{"compound": "Co3Ga13Rb2", "space_group": "Amm2, #38", "system": "neutral vacant Co site, Co-rich chemical potentials", "method": "ML-r²SCAN", "formation energy [eV]": 0.90}
{"compound": "FeScSi", "space_group": "Pnma, #62", "system": "neutral vacant Fe site, Fe-rich chemical potentials", "method": "ML-r²SCAN", "formation energy [eV]": 1.63}
{"compound": "TaZn2P3", "space_group": "Cmc21", "system": "neutral Zn vacancy, Zn-rich", "method": "ML-r²SCAN", "formation energy [eV]": 2.64}
{"compound": "Bi7Li6Te14", "space_group": "P-3m1, #164", "system": "neutral vacant Li site, Li-rich chemical potentials", "method": "ML-r2SCAN+rVV10", "formation energy [eV]": 2.28}
{"compound": "NiPd6Pt2", "space_group": "C2/m", "system": "neutral Ni vacancy, Ni-rich", "method": "ML-r²SCAN", "formation energy [eV]": 1.17}
{"compound": "LuTiO3Br", "space_group": "C2/m", "system": "neutral O vacancy, O-rich", "method": "ML-r2SCAN+U", "formation energy [eV]": 5.87}
{"compound": "LiOsS3", "space_group": "F-43m", "system": "neutral S vacancy, S-rich", "method": "ML-r²SCAN", "formation energy [eV]": 1.98}
{"compound": "BiHfO6Pa", "space_group": "Pna21, #33", "system": "neutral vacant O site, O-rich chemical potentials", "method": "ML-r²SCAN", "formation energy [eV]": 4.84}
{"compound": "Bi2Ir2Pr", "space_group": "P4/nmm, #129", "system": "neutral vacant Pr site, Pr-rich chemical potentials", "method": "ML-r²SCAN", "formation energy [eV]": 3.80}
{"compound": "Fe3HoS4", "space_group": "Pm-3n, #223", "system": "neutral vacant S site, S-rich chemical potentials", "method": "ML-r²SCAN", "formation energy [eV]": 3.24}
{"compound": "Cu4Sn4Y3", "space_group": "Immm, #71", "system": "neutral vacant Y site, Y-rich chemical potentials", "method": "ML-r²SCAN", "formation energy [eV]": 3.48}
{"compound": "B2Ga4O6S3", "space_group": "P-1, #2", "system": "neutral vacant O site, O-rich chemical potentials", "method": "ML-r²SCAN", "formation energy [eV]": 4.68}
{"compound": "LiMgCrVO4", "space_group": "P2/m", "system": "neutral O vacancy, O-rich", "method": "ML-r2SCAN+U", "formation energy [eV]": 5.96}
{"compound": "LiRbSe2Zn", "space_group": "I-4m2, #119", "system": "neutral vacant Li site, Li-rich chemical potentials", "method": "ML-r²SCAN", "formation energy [eV]": 2.93}
{"compound": "As3NSn2Zn2", "space_group": "C2, #5", "system": "neutral vacant Zn site, Zn-rich chemical potentials", "method": "ML-r²SCAN", "formation energy [eV]": 2.22}
{"compound": "Rh2Si2Y", "space_group": "I4/mmm, #139", "system": "neutral vacant Rh site, Rh-rich chemical potentials", "method": "ML-r²SCAN", "formation energy [eV]": 2.73}
{"compound": "Au8Mn8O27", "space_group": "R3m, #160", "system": "neutral vacant O site, O-rich chemical potentials", "method": "ML-r²SCAN", "formation energy [eV]": 0.81}
{"compound": "As2O9Zr2", "space_group": "C2/m, #12", "system": "neutral vacant O site, O-rich chemical potentials", "method": "ML-r²SCAN", "formation energy [eV]": 2.32}
{"compound": "Ba2Cu2PaSe5", "space_group": "C2/m, #12", "system": "neutral vacant Pa site, Pa-rich chemical potentials", "method": "ML-r2SCAN+rVV10", "formation energy [eV]": 3.28}
{"compound": "Ba3MnO9Sb2", "space_group": "C2, #5", "system": "neutral vacant O site, O-rich chemical potentials", "method": "ML-r2SCAN+U", "formation energy [eV]": 3.42}
{"compound": "Ir3La2RuSi4", "space_group": "P-4m2, #115", "system": "neutral vacant Ir site, Ir-rich chemical potentials", "method": "ML-r²SCAN", "formation energy [eV]": 2.60}
{"compound": "Al3N4Y", "space_group": "P63mc, #186", "system": "neutral vacant N site, N-rich chemical potentials", "method": "ML-r²SCAN", "formation energy [eV]": 3.87}
{"compound": "Ag2Al2Ba3", "space_group": "Immm, #71", "system": "neutral vacant Ag site, Ag-rich chemical potentials", "method": "ML-r²SCAN", "formation energy [eV]": 0.83}
{"compound": "AlHf3N2", "space_group": "P63/mmc, #194", "system": "neutral vacant Al site, Al-rich chemical potentials", "method": "ML-r²SCAN", "formation energy [eV]": 3.40}